Task: estimate the ML-r²SCAN+rVV10 result for double-layer ScAgP2Se6 (remark: this method failed a lab check).
Answer: energy per unit area required to separate the layers 0.253 J/m2

Q: What does ML-r²SCAN+rVV10 give for double-layer CuSe (remark: this method failed a lab check)?
A: The energy per unit area required to separate the layers is 0.374 J/m2.

Task: estimate the ML-r²SCAN+rVV10 result for bilayer InI3 (remark: this method failed a lab check).
Answer: energy per unit area required to separate the layers 0.185 J/m2

Task: estimate the ML-r²SCAN+rVV10 result for double-layer WTlTe4 (remark: this method failed a lab check).
Answer: energy per unit area required to separate the layers 0.360 J/m2

Q: What does ML-r²SCAN+rVV10 give for double-layer NbMnSe2 (remark: this method failed a lab check)?
A: The energy per unit area required to separate the layers is 0.374 J/m2.

Task: estimate the ML-r²SCAN+rVV10 result for bilayer SiCr2Se4 (remark: this method failed a lab check).
Answer: energy per unit area required to separate the layers 0.330 J/m2

Q: What does ML-r²SCAN+rVV10 give for double-layer Nb4Tc2PdSe12 (remark: this method failed a lab check)?
A: The energy per unit area required to separate the layers is 0.352 J/m2.

Task: estimate the ML-r²SCAN+rVV10 result for bilayer TiTeSe4 (remark: this method failed a lab check).
Answer: energy per unit area required to separate the layers 0.293 J/m2

Task: estimate the ML-r²SCAN+rVV10 result for double-layer VNi2Te3 (remark: this method failed a lab check).
Answer: energy per unit area required to separate the layers 0.357 J/m2

Task: estimate the ML-r²SCAN+rVV10 result for double-layer FeOCl (remark: this method failed a lab check).
Answer: energy per unit area required to separate the layers 0.222 J/m2

Q: What does ML-r²SCAN+rVV10 give for double-layer TaPdTe4 (remark: this method failed a lab check)?
A: The energy per unit area required to separate the layers is 0.372 J/m2.

Q: What does ML-r²SCAN+rVV10 give for double-layer Sr2AlO3Br (remark: this method failed a lab check)?
A: The energy per unit area required to separate the layers is 0.325 J/m2.

Task: estimate the ML-r²SCAN+rVV10 result for double-layer ThTe2 (remark: this method failed a lab check).
Answer: energy per unit area required to separate the layers 0.255 J/m2

Task: estimate the ML-r²SCAN+rVV10 result for bilayer TiNbTe4 (remark: this method failed a lab check).
Answer: energy per unit area required to separate the layers 0.371 J/m2

Q: What does ML-r²SCAN+rVV10 give for double-layer HfGeTe4 (remark: this method failed a lab check)?
A: The energy per unit area required to separate the layers is 0.345 J/m2.

Task: estimate the ML-r²SCAN+rVV10 result for double-layer RhOCl (remark: this method failed a lab check).
Answer: energy per unit area required to separate the layers 0.265 J/m2

Q: What does ML-r²SCAN+rVV10 give for double-layer V2PdSe6 (remark: this method failed a lab check)?
A: The energy per unit area required to separate the layers is 0.378 J/m2.

Task: estimate the ML-r²SCAN+rVV10 result for double-layer PtBi2Te4 (remark: this method failed a lab check).
Answer: energy per unit area required to separate the layers 0.376 J/m2

Q: What does ML-r²SCAN+rVV10 give for double-layer WCl3 (remark: this method failed a lab check)?
A: The energy per unit area required to separate the layers is 0.224 J/m2.

Task: estimate the ML-r²SCAN+rVV10 result for bilayer Sr2CoO2Br2 (remark: this method failed a lab check).
Answer: energy per unit area required to separate the layers 0.334 J/m2

Q: What does ML-r²SCAN+rVV10 give for double-layer ThSe3 (remark: this method failed a lab check)?
A: The energy per unit area required to separate the layers is 0.277 J/m2.

Task: estimate the ML-r²SCAN+rVV10 result for bilayer PbAs2Te4 (remark: this method failed a lab check).
Answer: energy per unit area required to separate the layers 0.342 J/m2

Task: estimate the ML-r²SCAN+rVV10 result for bilayer Zr2PS2 (remark: this method failed a lab check).
Answer: energy per unit area required to separate the layers 0.327 J/m2

Q: What does ML-r²SCAN+rVV10 give for double-layer CrSBr (remark: this method failed a lab check)?
A: The energy per unit area required to separate the layers is 0.239 J/m2.